Estimated by a model fitted to DFT

ML-HSE06 gives the Li_i-O_i complex in wurtzite ZnO (P63mc) a binding energy at E_F = the valence band's top of -0.33 eV. estimated HSE06 gives the 1NN complex of C on the Si sublattice with the Sr-on-Si substitution in zinc-blende SiGe (an ordered alloy) a binding energy (positive if they attract) (between neutral defects) of 0.73 eV. ML-HSE06 gives a Cu_i interstitial beside an extra, interstitial Cu atom in monoclinic HfO2 a binding energy, neutral complex from neutral partners of 1.31 eV. ML-predicted HSE06 gives the first-neighbour pair formed by one C atom in place of a host Ga atom and one W atom in place of a host Ga atom in wurtzite GaN a binding energy (positive if they attract) (Fermi level at the conduction band's bottom) of 1.04 eV. ML-predicted HSE06 predicts that Be on the Al sublattice and substitutional Se on the N site on neighbouring sites in 2H-AlN has a binding energy when E_F lies at mid-gap of 1.51 eV. estimated HSE06 gives substitutional S on the Si sublattice next to a Be interstitial in 4H-SiC (P63mc) a binding energy (positive if they attract) (S_Si(+1) + Be_i(0) → S_Si–Be_i(+1)) of 1.1 eV. ML-predicted HSE06 gives substitutional Si on the Zr sublattice paired with a W atom occupying a Zr site in monoclinic ZrO2 (P21/c) a binding energy (positive if they attract) (Si_Zr(-2) + W_Zr(-1) → Si_Zr–W_Zr(-3)) of -0.26 eV. ML-predicted HSE06 predicts that one Zr atom in place of a host Sn atom next to Cl substituting for O in rutile SnO2 (P42/mnm) has a binding energy (positive if they attract) (Fermi level at the valence band's top) of 0.18 eV.